Surrogate-model predictions

Calculations on the C_i defect immediately neighbouring Sr at a site normally held by Cu in cuprite Cu2O with estimated HSE06 yield a fixed-charge binding energy (q = +1) of 0.57 eV.
Calculations on the Si-on-Zr substitution and the K-on-Zr substitution on neighbouring sites in monoclinic ZrO2 (P21/c) with ML-predicted HSE06 yield a binding energy (positive if they attract) (K_Zr(-1) + Si_Zr(0) → K_Zr–Si_Zr(-1)) of 1.78 eV.
Calculations on As occupying one Si site as a nearest neighbour of a single In atom replacing Si in 4H-SiC (P63mc) with ML-predicted HSE06 yield a fixed-charge binding energy for As_Si(+1) + In_Si(0) → As_Si–In_Si(+1) of 0.08 eV.
Calculations on B on Si's site next to Mg on Ge's site in zinc-blende SiGe (F-43m) (an ordered alloy) with ML-estimated HSE06 yield a binding energy of the complex formed via B_Si(-1) + Mg_Ge(0) + h⁺ → B_Si–Mg_Ge(0) of 0.55 eV.